Neural-network predictions for known or invented materials:

Task: estimate the ML-r²SCAN+rVV10 result for a (100)-oriented W2Te3Se surface (space group Cmce).
Answer: E_vac − E_VBM 4.9 eV

Q: What does ML-r²SCAN+U give for a (001)-oriented ZnV2O6 surface (space group P-1)?
A: The E_vac − E_VBM is 7.9 eV.

Task: estimate the ML-r2SCAN result for a (130)-oriented LaCo3O6 surface (space group Cmcm).
Answer: E_vac − E_VBM 4.4 eV

Q: What does ML-r2SCAN give for a (110)-oriented BiAuO3 surface (space group Pbcm)?
A: The E_vac − E_VBM is 5.3 eV.

Q: What does ML-r2SCAN give for the (0001) surface of Sr3Mg2O2N2 (space group R-3m)?
A: The E_vac − E_VBM is 3.1 eV.

Q: What does ML-r2SCAN give for a (110)-oriented Ac2Si2O7 surface (space group Fd-3m)?
A: The E_vac − E_VBM is 4.7 eV.

Task: estimate the ML-r2SCAN result for a (110)-oriented CdBeSe2 surface (space group Pna21).
Answer: E_vac − E_VBM 6.1 eV

Task: estimate the ML-r²SCAN+rVV10 result for the (110) surface of CsCuPoTe3 (space group P212121).
Answer: E_vac − E_VBM 4.0 eV

Task: estimate the ML-r2SCAN result for a (100)-oriented LiCaMgAl2SbTe4 surface (space group P1).
Answer: E_vac − E_VBM 5.2 eV

Q: What does ML-r2SCAN give for a (001)-oriented InGa3N4 surface (space group I-42m)?
A: The E_vac − E_VBM is 5.3 eV.

Q: What does ML-r²SCAN+rVV10 give for a (11-1)-oriented Ba2TeAs2 surface (space group P21/c)?
A: The E_vac − E_VBM is 3.6 eV.

Task: estimate the ML-PBEsol result for a (10-14)-oriented MgHfN2 surface (space group R-3m).
Answer: E_vac − E_VBM 4.2 eV

Task: estimate the ML-r²SCAN+rVV10 result for a (010)-oriented Mg9Al2P8 surface (space group Cc).
Answer: E_vac − E_VBM 4.9 eV

Task: estimate the ML-r²SCAN+U+rVV10 result for a (001)-oriented Mg2Si3O9 surface (space group P21).
Answer: E_vac − E_VBM 7.5 eV

Task: estimate the ML-r2SCAN result for a (010)-oriented Ba7Ca(O2)8 surface (space group Cm).
Answer: E_vac − E_VBM 3.7 eV

Task: estimate the ML-r2SCAN result for a (10-2)-oriented LiVO2(IO3)2 surface (space group P21/c).
Answer: E_vac − E_VBM 7.5 eV

Task: estimate the ML-r²SCAN+rVV10 result for a (021)-oriented GaB15Se16 surface (space group Cmmm).
Answer: E_vac − E_VBM 5.4 eV

Q: What does ML-r2SCAN give for a (0001)-oriented TaNS surface (space group R-3m)?
A: The E_vac − E_VBM is 6.8 eV.

Q: What does ML-r²SCAN+rVV10 give for a (001)-oriented CdSb2O6 surface (space group Pbca)?
A: The E_vac − E_VBM is 7.3 eV.

Q: What does ML-r²SCAN+rVV10 give for a (100)-oriented Ba2TlAs2F surface (space group P42/mcm)?
A: The E_vac − E_VBM is 3.6 eV.

Q: What does ML-r2SCAN give for a (001)-oriented CsNb3Se8 surface (space group P21/c)?
A: The E_vac − E_VBM is 4.2 eV.

Task: estimate the ML-r2SCAN result for the (10-1) surface of Ca7VMo8O32 (space group P1).
Answer: E_vac − E_VBM 4.6 eV

Q: What does ML-r2SCAN give for a (02-21)-oriented CsK3CdAsP surface (space group R3m)?
A: The E_vac − E_VBM is 2.1 eV.

Q: What does ML-r²SCAN+rVV10 give for a (001)-oriented K2Hg3Sn2S8 surface (space group P21/c)?
A: The E_vac − E_VBM is 5.7 eV.

Q: What does ML-r²SCAN+rVV10 give for a (201)-oriented Cs2AgVSe4 surface (space group C2/m)?
A: The E_vac − E_VBM is 4.3 eV.

Q: What does ML-r2SCAN give for a (0001)-oriented BiI3 surface (space group R-3)?
A: The E_vac − E_VBM is 6.7 eV.

Task: estimate the ML-r²SCAN+rVV10 result for a (001)-oriented RhI3 surface (space group C2/m).
Answer: E_vac − E_VBM 5.8 eV

Task: estimate the ML-r2SCAN result for a (100)-oriented NaBi2TaTe2O10 surface (space group P-1).
Answer: E_vac − E_VBM 5.7 eV

Task: estimate the ML-r²SCAN+rVV10 result for the (100) surface of NH4LuCl4 (space group C2/c).
Answer: E_vac − E_VBM 7.6 eV

Q: What does ML-r²SCAN+rVV10 give for a (113)-oriented Zn2CdHgTe2Se2 surface (space group Fmm2)?
A: The E_vac − E_VBM is 5.6 eV.

Task: estimate the ML-r²SCAN+rVV10 result for a (100)-oriented CrMo4O15 surface (space group Cm).
Answer: E_vac − E_VBM 8.5 eV

Q: What does ML-r2SCAN give for the (110) surface of MgTl2O4 (space group P4122)?
A: The E_vac − E_VBM is 6.1 eV.